{"formula": "TiGeBi", "sg": "P4/nmm", "xc": "ML-HSE06", "predicted bandgap [eV]": 0.00}